Estimates for ideal, clean interfaces

* TiSe(10-10) on AlB2(10-12): ML-estimated r2SCAN+rVV10 work of separation 1.52 J/m²
* ZrS(001) on Bi2Ru2O7(110): ML-estimated r2SCAN+rVV10 work of separation 2.12 J/m²
* PtCoO2(11-20) on Sm(0001): ML-estimated r2SCAN+rVV10 work of separation 4.49 J/m²
* Ti4O5(100) on ThGe(100): ML-estimated r2SCAN+rVV10 work of separation 1.94 J/m²
* TiAl(110) on BaZnOS(010): ML-estimated r2SCAN+rVV10 (remark: this method failed a lab check: work of separation) work of separation 0.94 J/m²
* Cu3Al(100) on YAg(110): ML-estimated r2SCAN+rVV10 work of separation 2.64 J/m²
* V3Sn(100) on La2O2Se(0001): ML-estimated r2SCAN+rVV10 (remark: this method failed a lab check: work of separation) work of separation 1.6 J/m²
* ScPt(111) on NiMnSb(111): ML-estimated r2SCAN+rVV10 work of separation 3.11 J/m²
* ZrSi(001) on W5Si3(100): ML-estimated r2SCAN+rVV10 work of separation 2.43 J/m²
* P63/m Nb3Te4(10-10) on Pca21 ZrO2(100): ML-estimated r2SCAN+rVV10 (remark: this method failed a lab check: work of separation) work of separation 1.19 J/m²
* LiTl(110) on ZnSb2O6(101): ML-estimated r2SCAN+rVV10 (remark: this method failed a lab check: work of separation) work of separation 2.17 J/m²
* SrHCl(001) on Cu2ZnGeSe4(001): ML-estimated r2SCAN+rVV10 work of separation 0.39 J/m²
* YMg(110) on LiTl(111): ML-estimated r2SCAN+rVV10 work of separation 1.6 J/m²
* Au(111) on a SrO(110) (rock salt type) substrate: ML-estimated r2SCAN+rVV10 (remark: this method failed a lab check: a work of adhesion's change between two substrates) work of separation 1.1 J/m²
* KO(010) on NaI(100): ML-estimated r2SCAN+rVV10 work of separation 0.41 J/m²
* Ga(010) on KMgF3(110) (cubic perovskite structure): ML-estimated r2SCAN+rVV10 (remark: this method failed a lab check: a work of adhesion's change between two substrates) work of separation 0.34 J/m²
* Os(0001) on a MgO(110) (rock salt type) substrate: ML-estimated r2SCAN+rVV10 (remark: this method failed a lab check: a work of adhesion's change between two substrates) work of separation 2.36 J/m²
* I4/mmm Gd2BiO2(103) on Pm-3m PrCd(110): ML-estimated r2SCAN+rVV10 work of separation 1.56 J/m²
* Fm-3m CoSi2(110) on Fm-3m YH2(110): ML-estimated r2SCAN+rVV10 work of separation 2.44 J/m²
* NiSi(001) on PdGa(110): ML-estimated r2SCAN+rVV10 work of separation 3.21 J/m²
* Ti3SiC2(0001) on WB(001): ML-estimated r2SCAN+rVV10 work of separation 5.33 J/m²
* TaN(10-11) (P-6m2) on Co2AlSi2(01-11): ML-estimated r2SCAN+rVV10 work of separation 3.47 J/m²
* Sn(101) on SnS(100): ML-estimated r2SCAN+rVV10 (remark: this method failed a lab check: work of separation) work of separation 0.46 J/m²
* LaLuO3(100) on BaZnF4(010): ML-estimated r2SCAN+rVV10 work of separation 1.01 J/m²